# Machine-learning estimates for known or invented materials (not calculations)

ML-r²SCAN+U shifted to the HSE06 gap gives GaBiSe3 [R-3c] an onset of direct absorption at 1 per μm of 1.75 eV.
ML-r²SCAN+rVV10 shifted to the HSE06 gap gives Pb4(CO3)I6·H2O [P21/m] an onset of direct absorption at 1 per μm of 3.25 eV.
ML-r²SCAN+rVV10 shifted to the HSE06 gap predicts that LiAl8Fe2Te4Au [P1] has an onset of direct absorption at 1 per μm of 1.59 eV.
ML-r²SCAN shifted to the HSE06 gap+SOC predicts that TlLiThBr6 [P-31c] has an onset of direct absorption at 1 per μm of 4.41 eV.
ML-r²SCAN shifted to the HSE06 gap predicts that CsNaMgZnAs2 [P-1] has an onset of direct absorption at 1 per μm of 1.55 eV.
ML-r²SCAN+rVV10 shifted to the HSE06 gap gives CeOI [P3m1] an onset of direct absorption at 1 per μm of 3.31 eV.
ML-r²SCAN shifted to the HSE06 gap gives Al2InAg3F12 [P-1] an onset of direct absorption at 1 per μm of 4.57 eV.
ML-r²SCAN+rVV10 shifted to the HSE06 gap gives GdScBr6 [C2] an onset of direct absorption at 1 per μm of 4.62 eV.